Machine-learning estimates, not calculations

| Compound | Space group | System | Functional | Remark | Result |
|---|---|---|---|---|---|
| zinc-blende GaP | - | C-on-P substitution and one Na atom in place of a host Ga atom side by side | estimated HSE06 | shallow levels aren't counted | transition level for 0/-1 relative to the VBM 0.26 eV |
| monoclinic HfO2 | P21/c | nearest-neighbour pair of a single O vacancy and P substituting for Hf | ML-estimated HSE06 | shallow levels aren't counted | -1/-2 ionization level above the VBM 4.79 eV |
| rhombohedral LaAlO3 | R-3c | Ga substituting for La adjacent to Sr substituting for La | ML-predicted HSE06 | shallow levels aren't counted | transition level above valence band (0/-1) 0.45 eV |
| tetragonal SrTiO3 | I4/mcm | complex of Al at a Ti site and Mg substituting for Ti | surrogate HSE06 | shallow levels aren't counted | E(0/-1) − E_VBM 0.6 eV |
| zinc-blende SiGe | F-43m | interstitial Cr atom directly beside F at a site normally held by Ge, an ordered alloy | surrogate HSE06 | shallow levels aren't counted | (+2/+1) level measured from the valence band maximum 0.03 eV |
| C | Fd-3m | Cd on C's site next to Sr on C's site | ML-HSE06 | shallow levels aren't counted | energy of the -1/-2 transition above the valence band top 4.09 eV |
| GaSb-I | - | single Be atom replacing Ga as a nearest neighbour of a single C interstitial | estimated HSE06 | shallow levels aren't counted | energy of the +1/-1 transition above the valence band top 0.3 eV |
| InGaZnO4 | P2/m | nearest-neighbor pair of Mg substituting for Zn and Li replacing an In atom, an ordered alloy | ML-HSE06 | shallow levels aren't counted | -1/-2 charge-state transition energy above the VBM 1.08 eV |